Estimated by a model fitted to DFT

Q: What does ML-HSE06 give for the nearest-neighbour configuration of B substituting for Hf and a single Mn atom replacing Hf in monoclinic HfO2 (remark: shallow levels aren't counted)?
A: The thermodynamic charge transition level (+2/+1) from the valence band is 0.54 eV.